KNbO₃/LaSc₀.₇₅Y₀.₂₅O₃ heterojunction grown on BiAl₀.₇₅Sc₀.₂₅O₃(001) | an ML model of a dielectric-dependent hybrid with spin–orbit coupling (remark: this method failed a lab check) | CBO (LaSc₀.₇₅Y₀.₂₅O₃ relative to KNbO₃): 3.47 eV
Sr₀.₅Pb₀.₅Hf₀.₂₅Ti₀.₇₅O₃/LaGaO₃ heterojunction grown on LaAlO₃(001) | an ML model of a dielectric-dependent hybrid with spin–orbit coupling (remark: this method failed a lab check) | CBO (LaGaO₃ relative to Sr₀.₅Pb₀.₅Hf₀.₂₅Ti₀.₇₅O₃): 1.99 eV
β-Al₁.₂₅Ga₀.₇₅O₃/β-Al₀.₅Ga₁.₅O₃ heterojunction grown on β-In₀.₂₅Ga₁.₇₅O₃(001) | an ML model of a dielectric-dependent hybrid with spin–orbit coupling (remark: this method failed a lab check) | CBO (β-Al₀.₅Ga₁.₅O₃ relative to β-Al₁.₂₅Ga₀.₇₅O₃): -0.70 eV
PbSn0.25Ti0.75O3/SrHfO3 on KTaO3(001) | an ML model of a dielectric-dependent hybrid with spin–orbit coupling (remark: this method failed a lab check) | CBO (SrHfO₃ relative to PbSn₀.₂₅Ti₀.₇₅O₃): 2.52 eV
β-Al₀.₇₅In₀.₂₅GaO₃/β-Al₀.₇₅In₀.₅Ga₀.₇₅O₃ heterojunction grown on β-Al₁.₅Ga₀.₅O₃(2̄01) | an ML model of a dielectric-dependent hybrid with spin–orbit coupling (remark: this method failed a lab check) | CBO (β-Al₀.₇₅In₀.₅Ga₀.₇₅O₃ relative to β-Al₀.₇₅In₀.₂₅GaO₃): -0.40 eV
PbZr₀.₂₅Ti₀.₇₅O₃/NaTa₀.₅Sb₀.₅O₃ heterojunction grown on SrHf₀.₇₅Sn₀.₂₅O₃(001) | an ML model of a dielectric-dependent hybrid with spin–orbit coupling (remark: this method failed a lab check) | CBO (NaTa₀.₅Sb₀.₅O₃ relative to PbZr₀.₂₅Ti₀.₇₅O₃): 0.69 eV
BaSnO₃/KTa₀.₂₅Nb₀.₇₅O₃ heterojunction grown on KTaO₃(001) | an ML model of a dielectric-dependent hybrid with spin–orbit coupling (remark: this method failed a lab check) | CBO (KTa₀.₂₅Nb₀.₇₅O₃ relative to BaSnO₃): -0.19 eV
BaSn₀.₇₅Ti₀.₂₅O₃/LaLuO₃ heterojunction grown on NdScO₃(001) | an ML model of a dielectric-dependent hybrid with spin–orbit coupling (remark: this method failed a lab check) | CBO (LaLuO₃ relative to BaSn₀.₇₅Ti₀.₂₅O₃): 2.92 eV
PbTi₀.₂₅Ge₀.₇₅O₃/La₀.₅Bi₀.₅InO₃ heterojunction grown on LaInO₃(001) | an ML model of a dielectric-dependent hybrid with spin–orbit coupling (remark: this method failed a lab check) | CBO (La₀.₅Bi₀.₅InO₃ relative to PbTi₀.₂₅Ge₀.₇₅O₃): 1.44 eV
CaHfO3/NaSbO3 on KNbO3(001) | an ML model of a dielectric-dependent hybrid with spin–orbit coupling (remark: this method failed a lab check) | CBO (NaSbO₃ relative to CaHfO₃): -4.04 eV
β-Al₁.₂₅Ga₀.₇₅O₃/β-Al₀.₇₅In₀.₂₅GaO₃ heterojunction grown on β-Al₀.₅Ga₁.₅O₃(010) | an ML model of a dielectric-dependent hybrid with spin–orbit coupling (remark: this method failed a lab check) | CBO (β-Al₀.₇₅In₀.₂₅GaO₃ relative to β-Al₁.₂₅Ga₀.₇₅O₃): -0.84 eV
YLuO₃/Sr₀.₅Pb₀.₅HfO₃ heterojunction grown on Ba₀.₅Pb₀.₅Zr₀.₂₅Sn₀.₇₅O₃(001) | an ML model of a dielectric-dependent hybrid with spin–orbit coupling (remark: this method failed a lab check) | CBO (Sr₀.₅Pb₀.₅HfO₃ relative to YLuO₃): -1.72 eV